# Output of a DFT surrogate for known or invented materials

ML-HSE06 hybrid DFT gives a missing Se atom (VSe) in orthorhombic KZnAuSe2 (Cmme) (remark: further charges may be stable) an acceptor level (0/−) above E_v of 2.1 eV.

ML-HSE06 hybrid DFT predicts that C substituting for As (CAs) in monoclinic Ti2RhIrAs2 (Pm) (remark: further charges may be stable) has an acceptor level (0/−) above E_v of 0.3 eV.